Surrogate-model predictions

Pm-3m RbCaF3(100) on Fm-3m K2SnCl6(100) was studied in ML-estimated r²SCAN+rVV10, where its ideal work of separation (W_sep) equals 0.28 J/m².
Within ML-estimated r²SCAN+rVV10, Fm-3m Rh(100) on R-3m Ti5Al2C3(0001) is found to have an ideal work of separation (W_sep) of 6.3 J/m².
Within ML-estimated r²SCAN+rVV10, the hexagonal YGa₂(101̄1)/tetragonal NbAs(103) interface is found to have an ideal work of separation (W_sep) of 1.82 J/m².
Within ML-estimated r²SCAN+rVV10, the delafossite PtCoO₂(0001)/tetragonal InGaAs₂(001) [zincblende (100)] interface (remark: this method failed a lab check: work of separation) is found to have an ideal work of separation (W_sep) of 3.49 J/m².
Within ML-estimated r²SCAN+rVV10, I41/amd Mo2N(001) on Fm-3m AgCl(100) (remark: this method failed a lab check: work of separation) is found to have an ideal work of separation (W_sep) of 1.64 J/m².
the pyrite-type PdAs₂(100)/tetragonal Cu₂CdSiTe₄(001) interface was studied in ML-estimated r²SCAN+rVV10 (remark: this method failed a lab check: work of separation), where its ideal work of separation (W_sep) equals 0.74 J/m².
Pm-3m TmTl(111) on Pm-3m PdCu3(111) was studied in ML-estimated r²SCAN+rVV10, where its ideal work of separation (W_sep) equals 2.65 J/m².
the β-Co(100)/face-centered cubic Al(110) interface was studied in ML-estimated r²SCAN+rVV10, where its ideal work of separation (W_sep) equals 3.9 J/m².
Within ML-estimated r²SCAN+rVV10, Pnnm NiSb2(101) on Pm-3m ScAl3(100) is found to have an ideal work of separation (W_sep) of 1.81 J/m².
Ta-terminated Ta₂N(101̄1) (ε-Fe2N structure) covered by CuPd(110) was studied in ML-estimated r²SCAN+rVV10 (remark: this method has passed no lab check, and failed one on pairs that react), where its separation work equals 4.47 J/m².
the hexagonal NbAu₂(101̄1)/tetragonal FePt(001) interface was studied in ML-estimated r²SCAN+rVV10, where its ideal work of separation (W_sep) equals 4.77 J/m².
Within ML-estimated r²SCAN+rVV10, the trigonal BaMg₂P₂(0001)/trigonal GeO₂(101̄0) interface is found to have an ideal work of separation (W_sep) of 2.45 J/m².